1. ordered Na1.5Li1.5As in P-3m1: ML-DFT (r2SCAN) mean linear thermal expansion at 300 K 31.1 ppm/K
2. Ti4Ni3Pd2 in C2/m: ML-DFT (r2SCAN) estimated band gap 0.00 eV
3. Re(0001) on HfSi(111) (FeB structure): ML-r²SCAN+rVV10 (remark: this method failed a lab check) work of separation 4.22 J/m²
4. Sr3In3Sn8 intermetallic in Pnnm: ML-DFT (r2SCAN) formation energy -0.35 eV per atom
5. copper platinum ruthenium oxide (Cu2PtRuO5) in P-1, evaluated at temperature T = 300 K: ML-DFT (r2SCAN) isotopically pure lattice thermal conductivity 15.2 W/(m K)
6. C4O2N10 in P21/c: ML-r²SCAN, without spin-orbit coupling, averaged at 300 K, over all directions mean hole mass 9.2 mₑ
7. Mg3Mn2In4Au3N3 in P2/c: ML-DFT (r2SCAN) bulk modulus 95 GPa
8. YB3O6 in P21: ML-DFT (r2SCAN) bulk modulus 149 GPa
9. Zr in P63/mmc, antimony dissolved at low concentration: ML-DFT (r2SCAN) heat of solution from its element -1.50 eV
10. YSbO3 in Pnma, V_O^0 center, in the oxygen-rich limit: ML-DFT (r2SCAN) formation energy 4.29 eV
11. Ru(0001) on Sr2TiO4(001) (K2NiF4 structure): ML-r²SCAN+rVV10 with HSE06 band edges electron barrier 0.83 eV
12. Al21In3B8As32 in I-42m: ML-DFT (r2SCAN) bulk modulus 83 GPa
13. barium copper selenide (BaCu2Se2) in Pnma, I_Se center: ML-hybrid DFT (HSE06) (remark: further charges may be stable) transition level above valence band (+1/0) 1.69 eV
14. iron ruthenium oxide (FeRuO4) in P21/c: ML-r²SCAN+U and HSE06 static dielectric constant 37.8
15. Ca3Au/AlGaN2(000-1) Schottky contact: ML-r²SCAN with HSE06 band edges (remark: this method failed a lab check) electron barrier 2.03 eV
16. YbAu2O4F in P4/mmm: ML-r²SCAN and PBEsol+U electronic permittivity 6.44
17. TiCo15BP15 in Cm: ML-DFT (r2SCAN) estimated band gap 0.00 eV
18. C16H12Al2F8 in P-1, single C ↔ F site swap, charge: 0: ML-r²SCAN+rVV10 energy to exchange two nearby atoms 3.63 eV
19. magnesium scandium niobium nitride (MgScNb2N4) in P2/m, (110) facet: ML-r²SCAN+rVV10 work function 2.73 eV
20. zirconium titanium selenide (Zr2TiSe4) in C2/m, (20-1) facet: an ML model of the study of adsorption in HSE06 (starting from r²SCAN's structures) adsorption energy of H by HSE06 0.22 eV
21. YAu/ZnS(001) Schottky contact: ML-DFT (r2SCAN) interface energy -1.34 J/m²
22. R-3m Ca2Pt3O8(0001) grown on C2/m HgCdO2(11-1): ML-r²SCAN+rVV10 with HSE06 band edges valence offset (film less substrate) 0.57 eV
23. In4SiSb3PPb3S4 in P3, evaluated at temperature T = 300 K: ML-DFT (r2SCAN) isotopically pure lattice thermal conductivity 1.62 W/(m K)
24. Ag4Hf5Ba in P4/mmm: ML-DFT (r2SCAN) plasma frequency 3.44 eV
25. amorphous Si0.58Y0.29Ta0.13OxNy (N/(N+O) = 0.2): an ML model of a learned potential density 4.15 g/cm³
26. amorphous Sb40Se39Ge21: ML-DFT (r2SCAN) (remark: a learned potential made the glass) static dielectric constant 28.0
27. In0.5625Al0.0625Ga0.375As/In0.5Al0.5As0.5Sb0.5 on GaAs(001): ML-HSE06+SOC (remark: this method failed a lab check) hole barrier from the first layer into the second -0.43 eV
28. amorphous Si76Co24 oxide: ML-r²SCAN+rVV10 (remark: a learned potential made the glass) formation energy -2.76 eV/atom
29. Ba6MgInCu in Immm: ML-DFT (r2SCAN) plasma frequency 1.75 eV
30. strontium aluminum iron germanide (Sr3Al2FeGe5) in P21/m: ML-DFT (r2SCAN) shear modulus 35.6 GPa
31. Be6SiO8 in Cmc21, N on O's site: ML-r²SCAN with HSE06 band edges (remark: further charges may be stable) transition level above valence band (+1/0) 1.15 eV
32. molybdenum oxide (MoO2) in P63/mmc, (0001) facet: ML-DFT (r2SCAN) ionization potential 6.42 eV